The numbers that follow are not calculations or measurements: all are machine-learned estimates of what the specified method would give. Some random noise has been added.

The table lists the surrogate r2SCAN meta-GGA segregation energy (final minus initial energy as the dopant leaves the semiconductor interior for the best interface site) for an extra F atom between lattice sites at the boundary between Si(001) and a film of CoAl (remark: an idealized interface) as -2.21 eV.
In the surrogate r2SCAN meta-GGA description of interstitial Cu at the interface of Ge(110) with an overlayer of ZrRh3 (remark: an idealized interface), the bulk-to-interface transfer energy (dopant energy at the best interface site minus that in the semiconductor) is -2.12 eV.
Turning to the interface between Nb(110) and HfO2(-111) (baddeleyite type) containing an amount of B equivalent to 1/4 ML (remark: not checked against measurements), the surrogate r2SCAN meta-GGA relaxed adhesion energy (work per area to split the interface, minimized over which surface keeps the impurity) amounts to about 1.4 J/m2.
The surrogate HSE06 hybrid DFT binding energy of the complex (neutral pair from neutral constituents, positive means attraction) for a Re$_{Si}$-Cl$_{i}$ pair in Si is about 1.4 eV.
The table lists the surrogate HSE06 hybrid DFT pairing energy (positive = bound) for neutral pair from neutral constituents for the Nb_i–As_Si center in 3C-carborundum as about 0.6 eV.
For the TiAl(101)/Hf-terminated orthorhombic perovskite-structured SrHfO3(101) junction incorporating a sheet density of 1.3e15 O atoms per cm² (remark: not checked against measurements), we find the surrogate r2SCAN meta-GGA relaxed adhesion energy (work per area to split the interface, minimized over which surface keeps the impurity) to be 1.29 J/m2.
Within surrogate r2SCAN meta-GGA, the dopant segregation energy (best interface site relative to the semiconductor interior, negative if the interface is preferred) for an interstitial S atom at the interface between HfMo2 and SiGe(001) (remark: an idealized interface) comes to -3.8 eV.
Within surrogate r2SCAN meta-GGA, the segregation energy (energy change on moving the dopant from inside the semiconductor to its most stable interface site) for interstitial Pt at the boundary between Ge(001) and a film of ZrGe (FeB type) (remark: an idealized interface) comes to about -2.9 eV.
With the surrogate r2SCAN meta-GGA functional, the relaxed separation work (lower of the values for leaving the impurity on the film or on the substrate) for a film of Ir(001) on Al2O3(100) (β-gallia type) with 6.1 B atoms per square nanometre at the interface (remark: not checked against measurements) works out to 0.17 J/m2.
If you need the pairing energy (neutral pair from neutral constituents, positive means attraction) for a defect pair of interstitial oxygen and a carbon atom occupying an arsenic lattice site in CuAu-type In0.5Ga0.5As (alloy with ordered site occupancy), surrogate HSE06 hybrid DFT gives about 0.7 eV.
Here the best-site segregation energy (interface minus semiconductor interior) for substitutional B on the Ge site at the plane of contact between Na and Ge(110) (remark: an idealized interface) is given by surrogate r2SCAN meta-GGA as -0.3 eV.
For the binding energy (positive if they attract) (between neutral defects) for interstitial Ni next to interstitial vanadium in rhombohedral LaAlO3 (R-3c), the surrogate HSE06 hybrid DFT value is 0.61 eV.
The short answer is that the surrogate r2SCAN meta-GGA work of separation (relaxed, with the impurity staying on whichever surface gives the lower energy) for Cu(111) in contact with rock salt-structured LiF(110) across an interface containing O at a coverage of 1/3 ML (remark: not checked against measurements) is about 0.4 J/m2.
The surrogate r2SCAN+rVV10 value of the relaxed film-substrate work of separation for the interface between Fe(110) and delafossite-structured PdCoO2(01-12) containing 7.0 atoms of Cl per square nanometre (remark: this method has passed no lab check, and failed one on pairs that react) is 0.31 J/m2.
Result for Ir(001) on antifluorite-structured Na2O(111) with C at a coverage of 1/2 ML trapped beneath the film (remark: not checked against measurements), surrogate r2SCAN meta-GGA level, interfacial work of separation (both surfaces relaxed, impurity retained by the one that binds it more strongly): about 0.95 J/m2.
Estimated relaxed separation work (lower of the values for leaving the impurity on the film or on the substrate) for a layer of Sn(100) on a substrate of delafossite-structured PdCoO2(01-12) with 8.7 atoms of C per square nanometre sandwiched between them (remark: this method has passed no lab check, and failed one on pairs that react) (surrogate r2SCAN+rVV10): 0.6 J/m2.
